Machine-learning estimates, not calculations

BaF2 (111) [Fm-3m]/GaSe (0001) [P-6m2] interface | ML-r2SCAN+rVV10 | work of separation W_sep: 0.2 J/m2